- NaYAs<sub>2</sub>O<sub>7</sub> (#5), As and Na on each other's sites, charge: 0: ML-r2SCAN antisite pair formation energy (nearby sites) 4.43 eV
- LiTi4VO8 (C2/m), Li and V on each other's sites, charge: 0: ML-r2SCAN+U antisite pair formation energy (nearby sites) 0.38 eV
- Mg<sub>2</sub>Ta<sub>2</sub>O<sub>7</sub> (#14), Mg and Ta on each other's sites, charge: 0: ML-r2SCAN+U antisite pair formation energy (nearby sites) 1.56 eV
- BaTa2Ge2 (I4/mmm), Ge and Ta on each other's sites, charge: 0: ML-r2SCAN antisite pair formation energy (nearby sites) 3.34 eV
- SrPtGe (#198), Pt and Ge on each other's sites, charge: 0: ML-r2SCAN antisite pair formation energy (nearby sites) 2.08 eV
- Mg<sub>3</sub>AsF<sub>3</sub> (#221), F and As on each other's sites, charge: 0: ML-r2SCAN antisite pair formation energy (nearby sites) 4.13 eV
- ordered CrSi<sub>0.5</sub>Ge<sub>0.5</sub>Ag (#71), Ag and Cr on each other's sites, charge: 0: ML-r2SCAN antisite pair formation energy (nearby sites) 0.75 eV
- TiRu<sub>2</sub> (#2), Ti and Ru on each other's sites, charge: 0: ML-r2SCAN antisite pair formation energy (nearby sites) 0.07 eV
- Sr<sub>16</sub>V<sub>7</sub>MoO<sub>32</sub> (#2), V and Sr on each other's sites, charge: 0: ML-r2SCAN antisite pair formation energy (nearby sites) 3.73 eV
- Mg<sub>2</sub>Ni<sub>2</sub>Zn (#71), Zn and Mg on each other's sites, charge: 0: ML-r2SCAN antisite pair formation energy (nearby sites) 0.65 eV
- Y<sub>3</sub>NbO<sub>6</sub> (#148), Nb and Y on each other's sites, charge: 0: ML-r2SCAN+U antisite pair formation energy (nearby sites) 1.70 eV
- Ti<sub>6</sub>SbC<sub>4</sub> (#63), Sb and Ti on each other's sites, charge: 0: ML-r2SCAN antisite pair formation energy (nearby sites) 5.50 eV